Output of a DFT surrogate for possibly hypothetical materials (not first-principles results).

ZrTeS bilayer by ML-r²SCAN+rVV10 (remark: this method failed a lab check) → work of separation 0.28 J/m²
CuTiTeO5 (P-1) by ML-r²SCAN+rVV10 → hole mass 6 m_e
orthorhombic In2HfO5 (Pnnm, no. 58) by ML-DFT-r2SCAN (remark: without LO-TO splitting) → highest zone-center phonon frequency 774 cm⁻¹
orthorhombic Cs4KNaLi4I10 (Pnma, no. 62), T/K = 300 by ML-DFT-r2SCAN → isotopically pure lattice thermal conductivity 0.27 W/(m K)
amorphous SiO2/HfO2 with an oxide layer of 75% Mg and 25% Po by ML-DFT-r2SCAN (remark: a learned potential made the glass; this method failed a lab check; the HfO2 is largely crystalline) → threshold shift -0.64 V
tetragonal YLa2Cu2Cl4Se2 (I4/mmm, no. 139), neutral V(Se), Se-rich conditions by ML-r²SCAN+rVV10 → formation energy 3.6 eV
single-layer Bi2Se3 supported on Pd(111) by ML-r²SCAN+rVV10 → unrelaxed work of separation 1.6 J/m²
amorphous Ca56Si44 oxynitride with 28% N by ML-r²SCAN+rVV10 (remark: a learned potential made the glass) → density 2.9 g/cm³
Zr2MoCN (P4/nmm), (001) surface by ML-DFT-r2SCAN → work function 2.6 eV
Fe2V2O7 (P21/c), at 300 K by ML-r²SCAN+U → isotopically pure lattice thermal conductivity 3 W/(m K)
amorphous Se0.46S0.24Ge0.13Ga0.13Si0.04 by an ML model of a learned potential → density 3.6 g/cm³
CdGa4P4S (R3m), Tb on Cd's site by ML-r²SCAN+rVV10 with HSE06 band edges (remark: further charges may be stable; 4f levels left out) → transition level above valence band (+1/0) 2.2 eV
single-layer Sb2Te3 supported on Zn(0001) by ML-r²SCAN+rVV10 → unrelaxed work of separation 0.5 J/m²
monoclinic KCu4O(PO4)2Cl (P2_1/c, no. 14) by ML-r²SCAN+U → estimated band gap 2.0 eV
Fd-3m ZnGa2O4(110)/I-42d CuInSe2(101) heterojunction by ML-r²SCAN+rVV10 with HSE06 band edges → valence offset (film less substrate) -2.9 eV
CuZn(110)/fluorite-type SrF2(110) interface by ML-r²SCAN+rVV10 with HSE06 band edges → electron barrier 3.9 eV